Ni5B3 (P4/mmm) by ML-DFT-r2SCAN → plasma frequency 4.2 eV
La3Te (I-4) by ML-DFT-r2SCAN → plasma frequency 1.4 eV
CrRu4Sc3 (P4/mmm) by ML-DFT-r2SCAN → plasma frequency 5.0 eV
B2LiRh3 (P6_422) by ML-DFT-r2SCAN → plasma frequency 3.7 eV
Fe15Pt40Re (P1) by ML-DFT-r2SCAN → plasma frequency 2.9 eV
Rh2HfSi (Pnma) by ML-DFT-r2SCAN → plasma frequency 2.8 eV
Al2Co3Mn3Y4 (C2/m) by ML-DFT-r2SCAN → plasma frequency 1.8 eV
Cu6ScZn6 (Immm) by ML-DFT-r2SCAN → plasma frequency 5.1 eV
Ti5Co6Pt (Cmmm) by ML-DFT-r2SCAN → plasma frequency 2.8 eV
Ir2MgRh (Imm2) by ML-DFT-r2SCAN → plasma frequency 5.9 eV
Ir2Mg2NiZnZr3 (Amm2) by ML-DFT-r2SCAN → plasma frequency 3.2 eV
Ga2Pd (Fm-3m) by ML-DFT-r2SCAN → plasma frequency 8.7 eV
CaPd3O4 (Pmm2) by ML-r2SCAN+U → plasma frequency 0.9 eV
N3Rh4SnSr2 (P-4m2) by ML-r2SCAN+rVV10 → plasma frequency 3.6 eV
Cu5MgSc4 (Immm) by ML-r2SCAN+rVV10 → plasma frequency 4.5 eV
Sr4CaAg (P4/mmm) by ML-DFT-r2SCAN → plasma frequency 3.0 eV
VRu3P2 (Pmc21) by ML-DFT-r2SCAN → plasma energy in r2SCAN 1.3 eV
Au10GeLa4Sn (R-3) by ML-DFT-r2SCAN → plasma frequency 2.8 eV
Ir3PSbSc (Imm2) by ML-DFT-r2SCAN → plasma frequency 3.1 eV
Ge4Pd2Sr3 (C2/m) by ML-DFT-r2SCAN → plasma frequency 3.3 eV
Al2Nb2Zr (P4/mbm) by ML-DFT-r2SCAN → plasma frequency 4.1 eV
B4ScTa4 (P4_2/n) by ML-DFT-r2SCAN → plasma frequency 3.2 eV
BLa3Mg (R-3m) by ML-DFT-r2SCAN → plasma frequency 2.5 eV
CuMgSr (Immm) by ML-DFT-r2SCAN → plasma frequency 4.5 eV
TaIr4Al5 (P4/mmm) by ML-DFT-r2SCAN → plasma frequency 4.0 eV
Al4Cu9Si2P6Au3 (I4/mmm) by ML-r2SCAN+rVV10 → plasma frequency 3.3 eV
HfIr3Si4Ta (P-3m1) by ML-DFT-r2SCAN → plasma frequency 4.5 eV
Ba2Au3Sn (P-6m2) by ML-DFT-r2SCAN → plasma frequency 3.7 eV
GaLa2Mg3Ni2 (Cm) by ML-DFT-r2SCAN → plasma frequency 2.7 eV
Au2CuZr6 (I4/mmm) by ML-DFT-r2SCAN → plasma frequency 3.3 eV
AgPd2Ta (P4/mmm) by ML-DFT-r2SCAN → plasma frequency 6.0 eV
Au3La3Sn2 (Cmcm) by ML-DFT-r2SCAN → plasma frequency 2.1 eV